The numbers that follow are not calculations or measurements: all are machine-learned estimates of what the specified method would give. Some random noise has been added.

If ML-predicted r2SCAN+rVV10 is used for the interface between Mg(0001) and TiB(210) containing carbon at an areal density of 6.4 nm^-2 (remark: this method has passed no lab check, and failed one on pairs that react), the resulting relaxed separation work (lower of the values for leaving the impurity on the film or on the substrate) is about 2.1 J/m².
At the ML-predicted r2SCAN+rVV10 level, the interfacial work of separation (both surfaces relaxed, impurity retained by the one that binds it more strongly) for Os(0001) on CaF2(111) with 12.4 boron atoms per square nanometre trapped beneath the film (remark: this method failed a lab check: a work of adhesion's change between two substrates) is 0.5 J/m².
We report the ML-predicted HSE06 incremental binding energy (separate cluster and interstitial minus the combined complex, all neutral) for the Ga4V complex in Ge with the boron interstitial attached as 4.5 eV.
Applied to one selenium atom in place of a host Si atom at an interface site in the Co/SiGe(110) stack (remark: an idealized interface), ML-predicted r²SCAN gives the interfacial segregation energy as about -1.85 eV.
[ML-predicted r²SCAN] The relaxed separation energy per unit area for the Na(110)/SrF2(111) interface after the addition of sulfur at 2.8 atoms per nm² (remark: not checked against measurements) is 0.6 J/m².
ML-predicted r²SCAN puts the best-site segregation energy (interface minus semiconductor interior) for the YGe/Si(111) heterointerface hosting substitutional nitrogen (remark: an idealized interface) at -3.05 eV.
Using ML-predicted r2SCAN+rVV10, we find that the relaxed separation energy per unit area for the W(110)/La2SiO5(-101) interface after the addition of 9.7 fluorine atoms per square nanometre (remark: this method failed a lab check: a work of adhesion's change between two substrates) is 1.32 J/m².
For a system consisting of an interface between Be and SiGe(001) containing substitutional carbon (remark: an idealized interface), the ML-predicted r²SCAN interface segregation energy (lowest-energy interface site minus semiconductor bulk site) is about -0.27 eV.
Checked the ML-predicted r²SCAN interface segregation energy for magnesium occupying one Si site at the interface of Rh on Si(111) (remark: an idealized interface) and got -2.82 eV.
Going by ML-predicted r²SCAN, the relaxed interfacial work of separation for Ni(111) on α-silicon nitride-structured Si3N4(0001) with an amount of chlorine equivalent to 0.33 ML between them (remark: not checked against measurements) should be 0.03 J/m².
When zinc-site copper neighboring oxygen-site sulfur in wurtzite ZnO is treated with ML-predicted HSE06, the E_b (neutral pair from neutral constituents, energy cost of separating the pair) is about 0.57 eV.
The ML-predicted r²SCAN prediction for the dopant segregation energy (positive if the dopant prefers the semiconductor interior to every interface site) of a substitutional magnesium atom at the interface of Si(111) with an overlayer of PdCoO2 (remark: an idealized interface) is -2.9 eV.
According to ML-predicted HSE06, the binding energy E_b (neutral defects, > 0 is attractive) for a nearest-neighbor Mg_Ge–As_Ge pair in diamond-cubic germanium equals 1.9 eV.
